These calculated values have been blurred a little, so none is exact

{"formula": "hafnium dioxide", "sg": "No. 29", "case": "Zr(Hf)-O(i) associate", "xc": "approximate HSE06 hybrid DFT", "pairing energy (Fermi energy at mid-gap, positive = bound) [eV]": 0.1}